ML estimates for materials that may not exist:

- Pd5B2 contact on GaN(0001): ML-r²SCAN with HSE06 band edges (remark: this method failed a lab check) n-type SBH 1.25 eV
- Zn2V3O8 in P6_3mc: ML-r²SCAN+U and HSE06 static dielectric constant 27.8
- Sc solute in Cu at 750 K: ML-r2SCAN meta-GGA grain-boundary segregation free energy ΔG_seg -0.79 eV
- Bi in I41/amd, dilute Mn solute: ML-r2SCAN meta-GGA solution energy relative to the elemental solute 0.57 eV
- YS contact on α-Ga2O3(0001): ML-r²SCAN with HSE06 band edges (remark: this method failed a lab check) n-type SBH 0.18 eV
- V2Si3Mo4 in P-3m1, (11-20)-oriented surface: ML-r2SCAN meta-GGA surface energy σ 2.48 J/m2
- 1L h-BN supported on TiN(110): ML-r²SCAN+rVV10 with HSE06 band edges (remark: this method failed a lab check) n-type SBH 1.42 eV
- BaCa4Au2O8 in I4/mmm, Ba antisite on the Au site: ML-r²SCAN with HSE06 band edges (remark: further charges may be stable) charge-state transition level (0/-1) referenced to the VBM 1.29 eV
- 1L BiOCl supported on Pt3Sn(111): ML-r²SCAN+rVV10 with HSE06 band edges (remark: this method failed a lab check) n-type SBH 0.28 eV
- glassy (B2O3)0.492(Al2O3)0.175(MgO)0.333: ML-r²SCAN+rVV10 (remark: a learned potential made the glass) energy of formation -2.76 eV/atom
- Er2MoO6 in P2_12_12_1: ML-r2SCAN meta-GGA (remark: without LO-TO splitting) highest optical phonon frequency at Γ 853 cm-1
- Hf2Ni2GaBi in Cmc2_1: ML-r2SCAN meta-GGA conduction-band effective mass 0.76 m₀